Estimated by a model fitted to DFT

Calculations on tetragonal XeF$_2$ (101) covered by rhombohedral CuRhO$_2$ (10-14) with surrogate r²SCAN+rVV10 yield an ideal work of separation of 0.5 J m⁻².
Calculations on cubic Na$_3$OCl (110) covered by tetragonal HfSiS (001) with surrogate r²SCAN+rVV10 (remark: this method failed a lab check: work of separation) yield an ideal work of separation of 0.3 J m⁻².
Calculations on tetragonal CdSnAs$_2$ (101) covered by orthorhombic Mo$_2$C (101) with surrogate r²SCAN+rVV10 (remark: this method failed a lab check: work of separation) yield an ideal work of separation of 2.6 J m⁻².
Calculations on tetragonal SeO$_2$ (100) covered by rhombohedral NaNO$_3$ (10-14) with surrogate r²SCAN+rVV10 yield an ideal work of separation of 0.3 J m⁻².